Machine-learning estimates, not calculations

cementite-type Cr$_{3}$C(010) grown on anti-PbCl2-type Cs$_{2}$S(101) by surrogate r²SCAN+rVV10 (remark: this method failed a lab check: work of separation) => work of separation 1 J/m²
tetragonal NbAs(001) grown on hexagonal C(0001) by surrogate r²SCAN+rVV10 => work of separation 1.39 J/m²
rock-salt ThP(100) grown on cubic RbCaF$_{3}$(100) by surrogate r²SCAN+rVV10 (remark: this method failed a lab check: work of separation) => work of separation 0.74 J/m²
cubic ZrRu(100) grown on cubic RuSi(100) by surrogate r²SCAN+rVV10 (remark: this method failed a lab check: work of separation) => work of separation 4.83 J/m²